ML estimates for real and hypothetical materials (not simulated directly)

Calculations on a Cu_{Be} center in antifluorite beryllium carbide with ML-HSE06 (remark: further charges may be stable) yield a charge-state transition level (0/1−) referenced to the VBM of 0.06 eV.
Calculations on a N_{O} center in Ba₂O₉P₂Te in P-1 with ML-HSE06 (remark: further charges may be stable) yield a charge-state transition level (0/1−) referenced to the VBM of 1.57 eV.
Calculations on C on O's site in CdMoTeO6 in P-421m with ML-r²SCAN+rVV10 with HSE06 band edges (remark: further charges may be stable) yield a charge-state transition level (0/1−) referenced to the VBM of 2.72 eV.
Calculations on Mg on Sc's site in Sr7Sc7GaW4O31 in P-3 with ML-r²SCAN with HSE06 band edges (remark: further charges may be stable) yield a charge-state transition level (0/1−) referenced to the VBM of 1.03 eV.